Estimates for ideal, clean interfaces

According to ML-estimated r2SCAN+rVV10, zinc-blende BN(110) on rhombohedral KDyS2(0001) has an interfacial work of separation of 0.3 J m⁻².

According to ML-estimated r2SCAN+rVV10, β-Co(110) on cubic LaS(100) has an interfacial work of separation of 2 J m⁻².

At the ML-estimated r2SCAN+rVV10 level, TiSi2(001) [Fddd] on rhombohedral IrF3(01-12) (remark: this method failed a lab check: work of separation) shows an interfacial work of separation of 2.3 J m⁻².

At the ML-estimated r2SCAN+rVV10 level, bct In(101) on tetragonal Nb5Ge3(101) shows an interfacial work of separation of 2.4 J m⁻².

At the ML-estimated r2SCAN+rVV10 level, tetragonal FePt(001) on cubic Ir(100) shows an interfacial work of separation of 7.4 J m⁻².

At the ML-estimated r2SCAN+rVV10 level, hexagonal Ru(0001) on trigonal TiS2(0001) (remark: this method failed a lab check: work of separation) shows an interfacial work of separation of 1.7 J m⁻².

According to ML-estimated r2SCAN+rVV10, cubic TiC(100) on tetragonal CuAu(110) has an interfacial work of separation of 2.2 J m⁻².

At the ML-estimated r2SCAN+rVV10 level, monoclinic NbAs2(20-1) on face-centered cubic Au(100) shows an interfacial work of separation of 2.1 J m⁻².